| formula | symmetry | case | theory | remark | result |
|---|---|---|---|---|---|
| Ca4PtAu3 (211) | Pmm2 | - | ML-DFT-r2SCAN | - | tensile surface stress averaged over directions 0.66 N/m |
| InGaP2(001) with a ZrPt3 overlayer | - | - | ML-r²SCAN with HSE06 band edges | this method failed a lab check | hole barrier 0.93 eV |
| tetragonal CaHCl(001)/cubic ZnSe(111)A interface, coincidence cell 3 | - | - | ML-r²SCAN+rVV10 | - | interface dipole -0.23 eV |
| CaPd4Sn2 | I4/mcm | - | ML-DFT-r2SCAN | - | unscreened plasma energy of free electrons 4.63 eV |
| Hf2V3Ta | P4/m | - | ML-DFT-r2SCAN | - | lowest plasma frequency 1.98 eV |
| cubic PrHg(110)/orthorhombic TiSi(210) interface | - | - | ML-r²SCAN+rVV10 | - | contact potential -1.11 eV |
| YMg3H18Br2N6F7 | Pm | - | ML-r²SCAN+rVV10 | - | Debye temperature 398 K |
| CsNiCl3 (caesium nickel chloride) | P63/mmc | - | ML-r²SCAN+U | - | largest spin moment within a sphere 1.71 μB |
| C10H8HgCl2N2 | C2/c | - | ML-r²SCAN+rVV10 shifted to the HSE06 gap | - | refractive index at 589 nm 1.92 |
| Ba2MgIrO6 | Fm-3m | temp. 300 K | ML-DFT-r2SCAN | - | frequency below which heat is carried (50%) 69.1 cm-1 |
| ZrIr4Al2 | P21/m | - | ML-DFT-r2SCAN | - | plasmonic quality −ε1/ε2 at 633 nm 0.00 |
| Li3Pd5Sn2 | R-3m | - | ML-DFT-r2SCAN | - | states at the Fermi level 0.366 per eV per atom |